Estimates, from a fitted model

ML-estimated high-frequency dielectric constant
Si₀.₉₄N₀.₀₆ | 12
BaPbS₃ | 6.8
Eu₂Ge₃Pt₃O₁₅ | 4.7
Al₀.₆₄In₀.₁₃Ga₀.₂₃N₀.₈₅P₀.₁₅ | 5.1
HgAu₃Br₁₁ | 6.0
Al₀.₆₈Ga₀.₃₂N | 4.4
Al0.9In0.1N | 4.3
Sm₂Ti₂S₇ | 11
TaZn₂Ge₉N₁₅ | 5.1
TeS | 11
Li2ZnS2 | 4.5
EuZn₁.₉Be₀.₁P₂ | 11
Te₃I₂ | 12
Sr3Sc2Si11O28 | 2.6
CaAl2Fe2N4 | 6.9
Cd₀.₈Zn₀.₂As₂ | 11
CaEuO₂ | 4.9
K₂TiS₃ | 4.8
KBiMo₂O₈ | 4.5
RbNbGeS5 | 6.0
As₀.₅₂P₀.₄₈ (Cmce, no. 64) | 12
Na2Nb4Ge5O17 | 4.3
EuSbSO₂ | 6.9
Ge2Sb2SO4 | 6.1